Surrogate-model predictions

[surrogate r²SCAN+rVV10] Pd2Ge (11-21) (P-62m) deposited on Mo2B (101) (I4/mcm): interfacial work of separation = 3.46 J m-2
[surrogate r²SCAN+rVV10] Imma BaAg2(011) on Pnnm RuP2(001) (remark: this method failed a lab check: work of separation): interfacial work of separation = 1.68 J m-2
[surrogate r²SCAN+rVV10] Y2BiO2 (103) (I4/mmm) deposited on La (100) (Fm-3m): interfacial work of separation = 1.66 J m-2
[surrogate r²SCAN+rVV10] ThP (100) (Fm-3m) deposited on WSi2 (001) (I4/mmm): interfacial work of separation = 1.98 J m-2
[surrogate r²SCAN+rVV10] Pt (111) (Fm-3m) deposited on Sr2Ru3O10 (100) (C2/m): interfacial work of separation = 1.18 J m-2
[surrogate r²SCAN+rVV10] Y4C5 (100) (Pbam) deposited on Ru (10-11) (P6_3/mmc): interfacial work of separation = 2.43 J m-2
[surrogate r²SCAN+rVV10] RuO2 (110) (P4_2/mnm) deposited on Dy2O2Te (101) (I4/mmm) (remark: this method failed a lab check: work of separation): interfacial work of separation = 1.83 J m-2
[surrogate r²SCAN+rVV10] Al3Sc (111) coating on LaOBr (001) (remark: this method failed a lab check: a work of adhesion's change between two substrates): interfacial work of separation = 0.29 J m-2
[surrogate r²SCAN+rVV10] F-43m InAs(100) on Fm-3m MgSe(100): interfacial work of separation = 0.42 J m-2
[surrogate r²SCAN+rVV10] VB2 (10-11) (P6/mmm) deposited on Sn (110) (I4_1/amd): interfacial work of separation = 1.55 J m-2
[surrogate r²SCAN+rVV10] BaI2 (100) (Pnma) deposited on TaON (100) (P2_1/c): interfacial work of separation = 0.67 J m-2
[surrogate r²SCAN+rVV10] Cr5B3 (001) (I4/mcm) deposited on NaCl (100) (Fm-3m) (remark: this method failed a lab check: work of separation): interfacial work of separation = 0.64 J m-2
[surrogate r²SCAN+rVV10] Ba2PbO4 (001) (I4/mmm) deposited on AgGaSe2 (101) (I-42d): interfacial work of separation = 0.52 J m-2
[surrogate r²SCAN+rVV10] Pm-3m PrMg(110) on C2 Ni5Ge3(100): interfacial work of separation = 3.08 J m-2
[surrogate r²SCAN+rVV10] Y3Ge5 (001) (Fdd2) deposited on Pd (100) (Fm-3m): interfacial work of separation = 4.34 J m-2
[surrogate r²SCAN+rVV10] Fm-3m CoSi2(111) on R-3m RbPrSe2(0001) (remark: this method failed a lab check: work of separation): interfacial work of separation = 0.42 J m-2
[surrogate r²SCAN+rVV10] YSi2 (10-10) (P6/mmm) deposited on Ag (100) (Fm-3m): interfacial work of separation = 2.36 J m-2
[surrogate r²SCAN+rVV10] ScB2 (11-20) (P6/mmm) deposited on Ni2B (211) (I4/mcm): interfacial work of separation = 4.32 J m-2
[surrogate r²SCAN+rVV10] Al (110) (Fm-3m) deposited on CuCl (110) (F-43m) (remark: this method failed a lab check: work of separation): interfacial work of separation = 1.29 J m-2
[surrogate r²SCAN+rVV10] Hf2Si (001) (I4/mcm) deposited on ThRh3 (100) (Pm-3m): interfacial work of separation = 6.54 J m-2
[surrogate r²SCAN+rVV10] Fe (110) (Im-3m) deposited on BaAg2 (011) (Imma): interfacial work of separation = 1.89 J m-2
[surrogate r²SCAN+rVV10] CuS (0001) (P6_3/mmc) deposited on Er (0001) (P6_3/mmc): interfacial work of separation = 5.3 J m-2
[surrogate r²SCAN+rVV10] Ni (111) (Fm-3m) deposited on LuRh2 (100) (Fd-3m): interfacial work of separation = 3.53 J m-2
[surrogate r²SCAN+rVV10] P21/m TaSe3(001) on P41212 SiO2(100) (remark: this method failed a lab check: work of separation): interfacial work of separation = 1.15 J m-2